two-layer TaReS4 slab by ML-r²SCAN+rVV10 (remark: this method failed a lab check) => work of separation 0.352 J/m²